# Predictions of a model fitted to DFT

crystal & method & remark & formation energy [eV/atom] \\
\hline
melt-quenched amorphous Sn0.52H0.48 (2.694 g/cc) & ML-r2SCAN+rVV10 & a learned potential made the glass & 0.3 \\
melt-quenched amorphous Na0.85In0.15O0.65 & ML-r2SCAN+rVV10 & a learned potential made the glass & -1.7 \\
melt-quenched amorphous Al0.36Ge0.31Sb0.33 & ML-r2SCAN+rVV10 & a learned potential made the glass & -0.1 \\
amorphous Ti57Hf43 oxide & ML-r2SCAN+rVV10 & a learned potential made the glass & -3.5 \\
melt-quenched amorphous B0.49Al0.25Si0.22Y0.04O1.61 & ML-r2SCAN+rVV10 & a learned potential made the glass & -2.8 \\
a-Ni0.41Ta0.36Fe0.13P0.1 & ML-DFT-r2SCAN & a learned potential made the glass & -0.2 \\
melt-quenched amorphous Al0.68Ti0.24Sr0.08O1.58 & ML-r2SCAN+rVV10 & a learned potential made the glass & -3.3 \\
amorphous Nb42La34Ti18Bi6 oxide & ML-r2SCAN+rVV10 & a learned potential made the glass & -3.2 \\